Surrogate-model predictions

When a Pm-3m ZrIr3(100)/F-43m CdTe(110) stack is calculated with ML-r2SCAN+rVV10 (remark: this method failed a lab check: work of separation), the interface separation energy is 2.24 J/m2.